Neural-network predictions for known or invented materials (not calculations):

- Cu2In2Te3S (C2), Dy on Cu's site: ML-DD-RSH-CAM (remark: further charges may be stable; 4f levels left out) donor level (1+/0) above Ev 1.1 eV
- Sc4Ba3O9 (R-3m), V_O: ML-r2SCAN with HSE06 band edges (remark: further charges may be stable) donor level (1+/0) above Ev 3.9 eV
- magnesium tungsten oxide (MgWO4) (P2/c), H_i: ML-DD-RSH-CAM (remark: further charges may be stable) donor level (1+/0) above Ev 4.8 eV
- tricadmium silicate (Cd3SiO5) (P4/nmm), O_i: ML-DD-RSH-CAM (remark: further charges may be stable) donor level (1+/0) above Ev 2.2 eV
- SnHg2S4 (I-42m), Cl_S: ML-r2SCAN with HSE06 band edges (remark: further charges may be stable) donor level (1+/0) above Ev 1.6 eV
- Bi4Mg5Ba (P-3m1), Pr_Ba: ML-HSE06 (remark: further charges may be stable; 4f levels left out) donor level (1+/0) above Ev 0.6 eV
- NaAlSiO4 (I-4), Nb on Si's site: ML-r2SCAN with HSE06 band edges (remark: further charges may be stable) donor level (1+/0) above Ev 4.7 eV
- HfMo2O8 (P213), Mo on Hf's site: ML-HSE06 (remark: further charges may be stable) donor level (1+/0) above Ev 2.9 eV
- orthorhombic barium disilicate, O_i: ML-DD-RSH-CAM (remark: further charges may be stable) donor level (1+/0) above Ev 3.0 eV
- MgCdSe2 (P3m1), Al on Mg's site: ML-HSE06 (remark: further charges may be stable) donor level (1+/0) above Ev 2.3 eV
- spinel Sc2CdS4, In_Cd: ML-r2SCAN with HSE06 band edges (remark: further charges may be stable) donor level (1+/0) above Ev 2.0 eV
- In7BO12 (P-1), interstitial O: ML-r2SCAN with HSE06 band edges (remark: further charges may be stable) donor level (1+/0) above Ev 1.0 eV
- ZrScLiON2 (Imm2), Sc_i: ML-HSE06 (remark: further charges may be stable) donor level (1+/0) above Ev 2.4 eV
- Ag2CdSnSeS3 (Cm), In on Cd's site: ML-r2SCAN+rVV10 with HSE06 band edges (remark: further charges may be stable) donor level (1+/0) above Ev 1.1 eV
- Cd2Mg2Te3Se (C2), Ga_Cd: ML-r2SCAN+rVV10 with HSE06 band edges (remark: further charges may be stable) donor level (1+/0) above Ev 2.1 eV
- MgAs2 (I4_122), Bi_As: ML-DD-RSH-CAM (remark: further charges may be stable) donor level (1+/0) above Ev 0.2 eV